a-Al₀.₇₇Y₀.₁₄Si₀.₀₉O₁.₅₄₅; ML-r2SCAN with HSE06's shift (remark: a learned potential made the glass; this method failed a lab check); estimated Tauc-plot optical bandgap 5.93 eV